Values estimated by a neural network for possibly hypothetical materials (not calculations):

When CsErSe2 in P63/mmc is calculated with ML-r²SCAN+rVV10, the Debye temperature is 213 K.
When BaAs2PtO5 in P4/mbm is calculated with ML-r2SCAN, the Debye temperature is 226 K.
When In5As3S3 in Pmm2 is calculated with ML-r2SCAN, the Debye temperature is 197 K.
We ran ML-r2SCAN on ScTlSi in Fdd2 and found that its Debye temperature is 238 K.